# Estimates from a network trained on simulations for materials that may not exist

CaCu$_{4}$H$_{24}$O$_{24}$Sr$_{7}$ (Pm) | ML-HSE06 hybrid DFT | estimated band gap: 4.1 eV
INaNi$_{2}$O$_{6}$ (R-3) | ML-r2SCAN meta-GGA | electronic dielectric permittivity ε$_{el}$ (r2SCAN meta-GGA): 3.6
SnSrTe$_{2}$ (Pm), one strontium and one tin atom with their lattice sites swapped, charge: 0 | ML-r²SCAN+rVV10 | formation energy of a pair of neighbouring anti-site defects: -0.1 eV
B$_{3}$Nb$_{2}$Sb$_{8}$Ta$_{12}$ (P-6) | ML-r2SCAN meta-GGA | unscreened plasma frequency: 2.3 eV
BaSnO$_{3}$/LaScO$_{3}$, coherently strained to (001)-oriented NdGaO$_{3}$ | an ML model of a dielectric-dependent hybrid + spin-orbit coupling (remark: this method failed a lab check) | valence-band edge of the first layer above that of the second layer: -0.8 eV
TaPt$_{3}$/Si(110) | ML-r²SCAN with HSE06 band edges (remark: this method failed a lab check) | n-type Schottky barrier height: 0.6 eV
Na$_{6}$NiSi$_{2}$ (P-3m1) | ML-r2SCAN meta-GGA | unscreened plasma frequency: 3.7 eV
Co with Se in solid solution (600 K) | ML-r2SCAN meta-GGA | ΔG$_{seg}$ (bulk → GB): -0.8 eV
tin(IV) selenate (Sn(SeO$_{4}$)$_{2}$) (Pc), carriers: electrons | ML-HSE06 with spin-orbit coupling where it matters, over all directions | electron effective mass: 0.5 mₑ
Al$_{2}$CIn$_{8}$Nb$_{6}$O$_{8}$ (I-4m2), (100) surface plane | ML-r2SCAN meta-GGA | γ$_{surf}$: 0.8 J/m^2
N$_{4}$Si$_{2}$W (R-3m), F-for-N substitution | an ML model of the study of a defect (r²SCAN+rVV10, against HSE06's band edges) (remark: further charges may be stable) | E$_{f}$(defect) at E$_{F}$ = (E$_{V}$ + E$_{C}$)/2 for the most favorable chemical potentials: 2.8 eV
SrNiPt2O6 (R3) | ML-r²SCAN+U | compression modulus: 154 GPa
a-Sn$_{25.1}$Hf$_{5.1}$Ga$_{3.7}$O$_{66}$ | ML-r²SCAN+rVV10 (remark: a learned potential made the glass) | E$_{form}$: -2.1 eV/atom
RhSmSn$_{3}$ (F222), (311) surface plane | ML-r2SCAN meta-GGA | vacuum work function: 4.1 eV
RuAl(110) bonded to MgWO$_{4}$(010) | ML-r²SCAN+rVV10 (remark: this method failed a lab check) | work of separation W$_{sep}$: 0.9 J/m^2
a-SbTeSe (atomic ratio Sb:Te:Se = 13:15:72) | ML-HSE06 hybrid DFT (remark: a learned potential made the glass) | estimated bandgap without tail states: 1.5 eV